Estimated by a model fitted to DFT

Crystal  Functional  Remark  Work of separation per unit area [J m⁻²]
hexagonal Pt2Si3 (0001) on a rhombohedral Ba2NF (0001) substrate  ML-predicted r2SCAN+rVV10  this method failed a lab check: work of separation  1.14
orthorhombic CrB4 (101) on a tetragonal MnPt (001) substrate  ML-predicted r2SCAN+rVV10  -  3.86
hexagonal ZrB2 (0001) on a hexagonal Dy (10-11) substrate  ML-predicted r2SCAN+rVV10  -  4.35
tetragonal Hf2Si (001) on a cubic HfRu (100) substrate  ML-predicted r2SCAN+rVV10  -  5.95
cubic Cu (111) on a cubic YPd3 (111) substrate  ML-predicted r2SCAN+rVV10  -  3.11
cubic Ta3Al2C (100) on a cubic Bi2Ru2O7 (100) substrate  ML-predicted r2SCAN+rVV10  -  4.21
tetragonal TiSb2 (112) on a hexagonal MoP (0001) substrate  ML-predicted r2SCAN+rVV10  -  3.84
P63/mmc Nd(0001) on Pm-3m Cu3Au(111)  ML-predicted r2SCAN+rVV10  -  2.59
monoclinic Hf2Te (001) on a hexagonal Ti2AlN (0001) substrate  ML-predicted r2SCAN+rVV10  -  2.64
Fm-3m ZrB12(110) on Pm-3n Nb3Sn(110)  ML-predicted r2SCAN+rVV10  -  6.29
cubic ZrRh3 (110) on a monoclinic MoO2 (100) substrate  ML-predicted r2SCAN+rVV10  -  2.3
cubic NdS (100) on a hexagonal MoP (10-11) substrate  ML-predicted r2SCAN+rVV10  -  2.2